Values estimated by a neural network for possibly hypothetical materials.

According to ML-r²SCAN, Zn3In2O5F2 [#139] has an Eb (electron polaron) of 91 meV.